Compound; Space group; Case; Functional; Remark; Result
rhombohedral manganese rhodium tungsten oxide Mn3Rh2WO8; R-3c; neutral point defect Va(Mn), at the Mn-rich extreme; ML-r²SCAN; -; formation energy 2.21 eV
amorphous As–Te–Se (60 at.% As, 14 at.% Te and 26 at.% Se); -; -; ML-r2SCAN with HSE06's shift; "a learned potential made the glass; this method failed a lab check"; predicted Tauc gap 0.98 eV
trigonal lithium yttrium molybdenum oxide LiYMo3O8; P3m1; -; ML-GW (G₀W₀@r2SCAN); -; predicted band gap 2.23 eV
orthorhombic NaBC; Cmce; (100) slab; ML-r²SCAN; -; ionization energy 1.73 eV
rhombohedral cobalt manganese fluoride CoMnF6; R-3; -; ML-r2SCAN+U and HSE06; -; static dielectric constant 5.77
orthorhombic intermetallic Lu2Pt2Mg; Cmmm; (010) slab; ML-RPBE; -; adsorption energy of H by RPBE -0.38 eV
TaTe2 on H-terminated diamond(001); -; -; ML-r²SCAN; -; interface energy 0.93 J/m²
tetragonal CdGeSe4; I-42m; -; ML-r2SCAN+rVV10; -; predicted band gap 1.31 eV